Formula & Symmetry & Method & Effective mass of holes [m0] \\
\hline
HeSr3Al2O6 & No. 139 & ML-DFT (r2SCAN) & 1.4 \\
TlBa2SbO6 & No. 12 & ML-DFT (r2SCAN) & 1.3 \\
Cs2PoI6 & No. 87 & ML-r2SCAN+rVV10 & 1.3 \\
Sc3AgSiS7 & P2/c & ML-DFT (r2SCAN) & 1.5 \\
Tl2BeBr4 & No. 11 & ML-r2SCAN+rVV10 & 1.3 \\
Na2Ca2MgMoN10 & P3221 & ML-DFT (r2SCAN) & 4 \\
BaGa3O3(OH)5·5H2O & P-1 & ML-r2SCAN+rVV10 & 19 \\
K2CuH3 & No. 64 & ML-DFT (r2SCAN) & 4 \\
Fr2NaGdBr6 & No. 225 & ML-r2SCAN+rVV10 & 1.9 \\
SrHfCl6 & No. 166 & ML-r2SCAN+rVV10 & 1.6 \\
C10H10AgF6O4PS & P21212 & ML-r2SCAN+rVV10 & 10 \\
AgIn5Se8 & No. 5 & ML-DFT (r2SCAN) & 0.9 \\
Ni3WO6 & No. 148 & ML-r2SCAN+U & 5 \\
NaCaScGeO5 & Cmme & ML-DFT (r2SCAN) & 1.8 \\
Bi(TeO3)F & No. 11 & ML-DFT (r2SCAN) & 2.6 \\
CdSb2O4 & No. 12 & ML-r2SCAN+rVV10 & 1.7 \\
Sr3Si2Al6O16 & No. 2 & ML-DFT (r2SCAN) & 10 \\
CdBrCl2 & No. 2 & ML-r2SCAN+rVV10 & 2.9 \\
RbGaSnF6 & No. 143 & ML-DFT (r2SCAN) & 4 \\
RbMgGaF6 & No. 74 & ML-DFT (r2SCAN) & 9 \\
K2MnS2 & No. 72 & ML-r2SCAN+rVV10 & 8 \\
Li2Nb4O11 & No. 15 & ML-DFT (r2SCAN) & 4 \\
barium indate (Ba2In2O5) & No. 62 & ML-DFT (r2SCAN) & 0.9 \\
RbZrIO6 & No. 182 & ML-DFT (r2SCAN) & 6 \\